formula & symmetry & system & method & remark & result \\
\hline
monolayer antimonene on Ag(110) & - & - & ML-r²SCAN+rVV10 with HSE06 band edges & this method failed a lab check & electron barrier 0.60 eV \\
Ga$_{2}$AgKS$_{4}$ & Cmce, orthorhombic & - & ML-r2SCAN meta-GGA & - & electron effective mass 0.29 electron masses \\
(ZrO$_{2}$)$_{0.901}$(Ta$_{2}$O$_{5}$)$_{0.082}$(Al$_{2}$O$_{3}$)$_{0.016}$ glass & - & - & ML-r²SCAN with HSE06's shift & a learned potential made the glass; this method failed a lab check & estimated Tauc gap 4.94 eV \\
Al$_{5}$ZnFe$_{4}$ & P4/mmm, tetragonal & neutral Zn-site vacancy, at the Zn-rich extreme & ML-r²SCAN+rVV10 & - & formation energy 0.72 eV \\
AgNi$_{3}$La$_{6}$ & P2$_{1}$/m, monoclinic & neutral Ni-site vacancy, at the Ni-rich extreme & ML-r2SCAN meta-GGA & - & formation energy 0.74 eV \\
MgZnSeS & R3m & Al on Zn's site, in the growth that favours it most & ML-r²SCAN with HSE06 band edges & further charges may be stable & formation energy with Fermi level in mid gap -0.36 eV \\
Ga$_{4}$GeTe$_{4}$ & I$\bar{4}$, tetragonal & - & ML-HSEsol & - & electronic permittivity 10.5 \\
(0001)-oriented Y$_{2}$PCu$_{2}$ surface & R$\bar{3}$m, rhombohedral & - & ML-r²SCAN+D4 & - & work function 3.55 eV \\
AlTi4N5 & I4/mmm & - & ML-r2SCAN meta-GGA & - & phonon-limited resistivity at 300 K 27.2 μΩ cm \\
CdS–Zn$_{x}$Cd$_{1-x}$S (x = 0.375) heterointerface, coherently strained to (110)-oriented Ge & - & - & ML-HSE06 + SOC & this method failed a lab check & electron barrier from the first layer into the second 0.25 eV \\
amorphous Si89Al11 oxynitride with 42% N & - & - & ML-r²SCAN+rVV10 & a learned potential made the glass & density 2.71 g/cm³ \\
(210)-oriented ZnLiNaGeO$_{4}$ surface & I$\bar{4}$, tetragonal & - & ML-r²SCAN+rVV10 & - & ionization energy 5.73 eV \\